Estimated by a model fitted to DFT

zincblende SiGe, Bi–P defect pair (Bi_{Si}–P_{Si}), ordered mixed crystal by estimated HSE06 -> complex binding energy for E_F at the VBM (> 0 is attractive) -0.22 eV
bromellite (beryllium monoxide), Si–vacancy defect pair (Si_{Be}–V_{Be}) by estimated HSE06 (remark: shallow levels aren't counted) -> transition level (2-/4-) above E_v 9.25 eV
monoclinic hafnium(IV) oxide in #14, Al–Sr defect pair (Al_{Hf}–Sr_{Hf}) by ML-HSE06 (remark: shallow levels aren't counted) -> acceptor level (0/-) above E_v 0.8 eV
beta-trisilicon tetranitride in #176, Te–Y defect pair (Te_{N}–Y_{Si}) by ML-estimated HSE06 -> complex binding energy for Te_{N}′ + Y_{Si}′ ⇌ (Te_{N}–Y_{Si})′′ (> 0 is attractive) 0.19 eV
CuAu-I ordered InGaAs₂, pair made of an As vacancy and a vanadium interstitial, ordered mixed crystal by ML-HSE06 (remark: shallow levels aren't counted) -> double donor level (2+/+) above E_v 0.35 eV
bixbyite In2O3 in Ia-3, Zr on In's site next to interstitial Ni by estimated HSE06 -> complex binding energy for Zr_{In}• + Niᵢ• ⇌ (Zr_{In}–Niᵢ)•• (> 0 is attractive) -0.45 eV
α-quartz silicon(IV) oxide in #154, Cu–H defect pair (Cuᵢ–Hᵢ) by ML-estimated HSE06 -> complex binding energy for E_F at midgap (> 0 is attractive) -0.15 eV
HfSiO4 in I41/amd, In on Hf's site next to Na on Hf's site by ML-estimated HSE06 (remark: shallow levels aren't counted) -> triple acceptor level (2-/3-) below E_c 5.19 eV
cubic Sc2O3 in Ia-3, C on Sc's site next to interstitial Ni by estimated HSE06 (remark: shallow levels aren't counted) -> triple donor level (3+/2+) above E_v 2.13 eV
α-quartz germanium(IV) oxide in #152, B diffusing interstitially, charge state +1 by estimated r²SCAN -> migration barrier 1.62 eV
baddeleyite (zirconium(IV) oxide), C–Mn defect pair (C_{O}–Mnᵢ) by estimated HSE06 (remark: shallow levels aren't counted) -> double acceptor level (-/2-) above E_v 4.53 eV
bcc elemental tantalum in #229, vacancy-assisted diffusion of substitutional Fe on Ta sites by ML-r²SCAN -> migration barrier 1.3 eV
TaC in Fm-3m, Zn migration by the vacancy mechanism, rock-salt, on Ta's site, paired with a vacancy of Ta by surrogate r²SCAN -> migration barrier 4.36 eV
InGaZnO4 in P2/m, K on Zn's site next to a vacancy of Zn, an ordered alloy by ML-predicted HSE06 -> complex binding energy for E_F at midgap (> 0 is attractive) 0.72 eV
hexagonal lanthanum sesquioxide, Be–Ge defect pair (Be_{La}–Ge_{La}) by estimated HSE06 (remark: shallow levels aren't counted) -> triple donor level (3+/2+) above E_v 0.38 eV
beta-Ga2O3 in C2/m, vacancy of O next to interstitial Ni by ML-predicted HSE06 -> complex binding energy for V_{O}× + Niᵢ•• ⇌ (V_{O}–Niᵢ)•• (> 0 is attractive) 0.77 eV
zincite (zinc monoxide), Cl–Mn defect pair (Cl_{O}–Mn_{Zn}) by estimated HSE06 -> complex binding energy for E_F at the VBM (> 0 is attractive) -0.74 eV
zincblende gallium(III) antimonide, Ca–C defect pair (Ca_{Ga}–Cᵢ) by ML-predicted HSE06 -> complex binding energy for Ca_{Ga}′ + Cᵢ× ⇌ (Ca_{Ga}–Cᵢ)′ (> 0 is attractive) 0.42 eV
fcc gold in #225, vacancy-assisted diffusion of substitutional Na on Au sites by ML-r²SCAN -> migration barrier 0.93 eV
sphalerite (zinc monosulfide), Cl–Lu defect pair (Cl_{S}–Lu_{Zn}) by estimated HSE06 -> complex binding energy for E_F at the VBM (> 0 is attractive) -0.35 eV
alpha-calcium difluoride, N–Li defect pair (N_{F}–Liᵢ) by surrogate HSE06 (remark: shallow levels aren't counted) -> transition level (4+/3+) above E_v 1.54 eV
diamond cubic Si in Fd-3m, Ag on Si's site next to Te on Si's site by surrogate HSE06 -> complex binding energy for E_F at the CBM (> 0 is attractive) 2.13 eV
bulk 2H-tungsten(IV) sulfide in #194, F diffusing interstitially, charge state +1 by ML-predicted HSE06 -> migration barrier 1.66 eV
tetragonal tin(II) oxide, P–N defect pair (P_{Sn}–Nᵢ) by ML-estimated HSE06 (remark: shallow levels aren't counted) -> transition level (2+/0) below E_c 0.53 eV
wurtzite gallium mononitride, Mn–Mn defect pair (Mn_{Ga}–Mnᵢ) by estimated HSE06 -> complex binding energy for Mn_{Ga}′ + Mnᵢ• ⇌ (Mn_{Ga}–Mnᵢ)× (> 0 is attractive) 1.52 eV
fluorite ceric oxide, Mg–Cu defect pair (Mg_{Ce}–Cuᵢ) by ML-estimated HSE06 -> complex binding energy for E_F at midgap (> 0 is attractive) 1.61 eV
4H-carborundum in #186, Bi–Pt defect pair (Bi_{C}–Pt_{Si}) by surrogate HSE06 (remark: shallow levels aren't counted) -> acceptor level (0/-) above E_v 1.92 eV
h-boron nitride in #194, W–Cu defect pair (W_{B}–Cuᵢ) by estimated HSE06 (remark: shallow levels aren't counted) -> double acceptor level (-/2-) above E_v 5.55 eV
2H-MoS2 in P63/mmc, P on Mo's site next to Se on S's site by ML-predicted HSE06 -> complex binding energy for E_F at the CBM (> 0 is attractive) 0.07 eV
α-Al2O3 in R-3c, Mg on Al's site next to interstitial Li by ML-predicted HSE06 -> complex binding energy for Mg_{Al}′ + Liᵢ′ ⇌ (Mg_{Al}–Liᵢ)′′ (> 0 is attractive) -0.08 eV
w-aluminium nitride, Ca–Cl defect pair (Ca_{Al}–Clᵢ) by ML-estimated HSE06 (remark: shallow levels aren't counted) -> double donor level (2+/+) above E_v 0.1 eV
3C-gallium monophosphide, N–Ni defect pair (N_{P}–Niᵢ) by ML-estimated HSE06 -> complex binding energy for E_F at midgap (> 0 is attractive) 0.29 eV